ML-r2SCAN shifted to the HSE06 gap predicts that triclinic Ga$_{31}$YO$_{48}$ in P-1, no. 2 has an Abbe number V$_{d}$ of 43.0.